Machine-learning estimates, not calculations

Compound, Method, Remark, Result
CsCl-type YbIn(100) on an orthorhombic GeAsSe(001) substrate, ML-r2SCAN+rVV10, this method failed a lab check: work of separation, work of interfacial separation 1.8 J/m^2
C40 NbGe2(10-11) on a hcp Os(10-10) substrate, ML-r2SCAN+rVV10, -, work of interfacial separation 4.2 J/m^2
rhombohedral Ni3S2(01-12) on an orthorhombic PtSi(011) substrate, ML-r2SCAN+rVV10, -, work of interfacial separation 2.5 J/m^2
ZrSi2-type HfGe2(001) on an orthorhombic perovskite NaMgF3(101) substrate, ML-r2SCAN+rVV10, this method failed a lab check: work of separation, work of interfacial separation 0.9 J/m^2
cubic TiC(100) on an orthorhombic Ca2Sn(100) substrate, ML-r2SCAN+rVV10, this method failed a lab check: work of separation, work of interfacial separation 1 J/m^2
cubic LaB6(111) on a trigonal PtSe2(0001) substrate, ML-r2SCAN+rVV10, -, work of interfacial separation 0.7 J/m^2
orthorhombic NiGe(101) on a λ-NdBO3(101) substrate, ML-r2SCAN+rVV10, this method failed a lab check: work of separation, work of interfacial separation 0.8 J/m^2
tetragonal CuGaS2(110) on a cubic GaSb(110) substrate, ML-r2SCAN+rVV10, -, work of interfacial separation 0.5 J/m^2
F-43m AlP(110) on F-43m YPtSb(110), ML-r2SCAN+rVV10, -, work of interfacial separation 1.2 J/m^2
CuAu(101) on Al2O3(0001) (corundum structure), ML-r2SCAN+rVV10, this method failed a lab check: a work of adhesion's change between two substrates, work of separation (WoS) 1.2 J/m^2
cubic ScPd3(100) on a tetragonal AlInP2(100) [zincblende (110)] substrate, ML-r2SCAN+rVV10, this method failed a lab check: work of separation, work of interfacial separation 2.4 J/m^2
bcc Mo(111) on a cubic ZrMo2(100) substrate, ML-r2SCAN+rVV10, -, work of interfacial separation 4.7 J/m^2
P63/mmc Ti(0001) on P63/mmc NiSb(10-11), ML-r2SCAN+rVV10, -, work of interfacial separation 3.7 J/m^2
fcc Pd(110) on a loellingite FeAs2(010) substrate, ML-r2SCAN+rVV10, this method failed a lab check: work of separation, work of interfacial separation 3.4 J/m^2
bcc K(110) on a cubic Nb3Sn(111) substrate, ML-r2SCAN+rVV10, -, work of interfacial separation 0.9 J/m^2
Fm-3m Rh(111) on I4/mmm Bi2O2Se(112), ML-r2SCAN+rVV10, this method failed a lab check: work of separation, work of interfacial separation 1.7 J/m^2
Pm-3m LaMg(100) on P42/mnm MgH2(100), ML-r2SCAN+rVV10, this method failed a lab check: work of separation, work of interfacial separation 1.2 J/m^2
tetragonal BaTiO3(110) on a perovskite LaRhO3(100) substrate, ML-r2SCAN+rVV10, -, work of interfacial separation 3.2 J/m^2
rhombohedral Sr3P2O8(01-12) on a rhombohedral LaAlO3(10-14) substrate, ML-r2SCAN+rVV10, -, work of interfacial separation 1.2 J/m^2
R-3m Sb(0001) on P63/mmc CrSb(0001), ML-r2SCAN+rVV10, -, work of interfacial separation 1.8 J/m^2
R-3m RbTbSe2(10-14) on R-3m BaTiF6(11-20), ML-r2SCAN+rVV10, -, work of interfacial separation 0.4 J/m^2
trigonal HfTe2(0001) on a bcc Nb(110) substrate, ML-r2SCAN+rVV10, -, work of interfacial separation 1.5 J/m^2
Fm-3m Cu(111) on P4/nmm TmOI(001), ML-r2SCAN+rVV10, this method failed a lab check: work of separation, work of interfacial separation 0.5 J/m^2
Fm-3m YH2(111) on I41md NbP(101), ML-r2SCAN+rVV10, -, work of interfacial separation 2.5 J/m^2
β-BaCu4S3(011) on an orthorhombic Au2O3(110) substrate, ML-r2SCAN+rVV10, -, work of interfacial separation 2.6 J/m^2
tetragonal TiAl3(001) on a hexagonal WC(10-10) substrate, ML-r2SCAN+rVV10, -, work of interfacial separation 4.5 J/m^2
rhombohedral RbTbS2(10-14) on a monoclinic HfS3(001) substrate, ML-r2SCAN+rVV10, -, work of interfacial separation 0.3 J/m^2
I-42d AgAlSe2(110) on Cmc21 Bi2GeO5(110), ML-r2SCAN+rVV10, -, work of interfacial separation 1 J/m^2
Pb(001) on top of ZrN(001), ML-r2SCAN+rVV10, "this method has passed no lab check, and failed one on pairs that react", work of separation (WoS) 1.2 J/m^2
cubic YMg(100) on a cubic SrPd2(100) substrate, ML-r2SCAN+rVV10, -, work of interfacial separation 2.8 J/m^2
orthorhombic BaI2(001) on a tetragonal SrAu2O4(110) substrate, ML-r2SCAN+rVV10, -, work of interfacial separation 1 J/m^2
WC-type ZrTe(11-20) on a chalcopyrite AgAlTe2(103) substrate, ML-r2SCAN+rVV10, this method failed a lab check: work of separation, work of interfacial separation 1.1 J/m^2